Machine-learning estimates, not calculations

{"formula": "monoclinic HfO2", "sg": "P21/c, no. 14", "case": "pair made of O-site Si and the O self-interstitial (Si_O–O_i)", "xc": "estimated HSE06 hybrid DFT", "E_bind (energy released on pairing) for Si_O (q = -2) + O_i (q = -2) -> (Si_O-O_i) (q = -4) [eV]": -0.13}
{"formula": "m-ZrO2", "case": "pair made of O-site C and vanadium in an interstitial position", "xc": "estimated HSE06 hybrid DFT", "remark": "shallow levels aren't counted", "E(+3/+5) - E_VBM [eV]": 2.29}